Note: every value here is a machine-learned estimate of the named method's result; none was calculated or measured. Some random noise has been added.

For the binding energy (positive if they attract) (between neutral defects) of a complex of a substitutional Nb dopant and Mn at an interstitial site in germanium, ML-predicted HSE06 hybrid DFT yields about 1.5 eV.
The ML-predicted r2SCAN+rVV10 value of the relaxed work of separation (cost per unit area of detaching the film, with the impurity on the more favourable face) for the Bi(0001)-on-GaN(10-10) interface carrying 9.9e14 atoms/cm² of N (remark: this method failed its lab check) is 0.21 J/m^2.
Next is an interstitial W atom at the interface between Fe3Si and SiGe(110) (remark: an idealized interface), where ML-predicted r2SCAN meta-GGA puts the interfacial dopant segregation energy at about -3.8 eV.
For P on a host lattice site at the RuO2 (rutile type)/Si(110) interface (remark: an idealized interface), we find the ML-predicted r2SCAN meta-GGA interface segregation energy (referenced to the dopant inside the semiconductor, negative if the best interface site attracts it) to be -0.6 eV.
In ML-predicted HSE06 hybrid DFT, the pair binding energy (> 0 is attractive) for neutral defects associated with Fe on Si's site next to Fe on Si's site in diamond cubic Si (Fd-3m) is 1.0 eV.
For Se on Si's site next to interstitial Ru in diamond cubic Si (Fd-3m), the pair binding energy (neutral defects, positive means attraction) at the ML-predicted HSE06 hybrid DFT level of theory is 1.1 eV.
ML-predicted HSE06 hybrid DFT association energy (energy released on pairing) for neutral defects for Ta_i-Zr_i in zinc-blende Si0.5Ge0.5 (F-43m, ordered alloy): about 1.4 eV.
